These calculated values have been blurred a little, so none is exact.

Result for phosphorus in silver at 550 K, approximate r²SCAN level, free energy of segregation to grain boundaries: about -0.6 eV.
Going by approximate r²SCAN, the free energy of segregation to grain boundaries for barium in ruthenium at 850 K should be about -1.3 eV.
Note on iodine in titanium at 500 K: free energy of segregation to grain boundaries with approximate r²SCAN is about -0.63 eV.
Using approximate r²SCAN, we find that the free energy of segregation to grain boundaries for manganese in cobalt at 400 K is -0.31 eV.
Checked the approximate r²SCAN free energy of segregation to grain boundaries for mercury in ruthenium at 600 K and got about -0.46 eV.
Checked the approximate r²SCAN free energy of segregation to grain boundaries for strontium in silver at 800 K and got -0.66 eV.
For rhodium in titanium at 800 K, the free energy of segregation to grain boundaries expected from approximate r²SCAN is about -0.45 eV.
Modelling indium in gold at 550 K with approximate r²SCAN, one finds that the free energy of segregation to grain boundaries is about -0.16 eV.
Entry for palladium in rhodium at 450 K: approximate r²SCAN free energy of segregation to grain boundaries = about -0.1 eV.
In approximate r²SCAN, the free energy of segregation to grain boundaries associated with Ca in Mo at 550 K is about -1.28 eV.
